Machine-learning estimates for possibly hypothetical materials (not first-principles results):

ML-DFT-r2SCAN predicts that a-Fe–Nb–Si (72 at.% Fe, 7 at.% Nb and 21 at.% Si) (remark: a learned potential made the glass) has a dens. of 7.10 g/cm³.
ML-r2SCAN+rVV10 gives non-crystalline B0.62Si0.25Y0.13Ox (remark: a learned potential made the glass) a dens. of 2.55 g/cm³.
ML-r2SCAN+rVV10 predicts that amorphous Nb68Ta20Si12 oxide (remark: a learned potential made the glass) has a dens. of 4.52 g/cm³.
ML-r2SCAN+rVV10 predicts that non-crystalline Al0.44Nb0.4Ca0.16Ox (remark: a learned potential made the glass) has a dens. of 3.88 g/cm³.
ML-r2SCAN+rVV10 predicts that amorphous B53Si30V17 oxide (remark: a learned potential made the glass) has a dens. of 2.36 g/cm³.
ML-r2SCAN+rVV10 gives non-crystalline Si0.54Sr0.32Mg0.14Ox (remark: a learned potential made the glass) a dens. of 3.28 g/cm³.
ML-r2SCAN+rVV10 predicts that non-crystalline ZnInWOx (Zn:In:W = 81:10:9) (remark: a learned potential made the glass) has a dens. of 6.06 g/cm³.
ML-r2SCAN+rVV10 predicts that non-crystalline Ge–As–S (29 at.% Ge, 35 at.% As and 36 at.% S) (remark: a learned potential made the glass) has a dens. of 3.88 g/cm³.